The room-temperature ML-estimated stiffness coefficient C11 for FeAlAu₂ is approximately 180 gigapascals.

Inset: Yb₂Mo₂Se₇; ML-estimated elastic constant C11 = 139 GPa.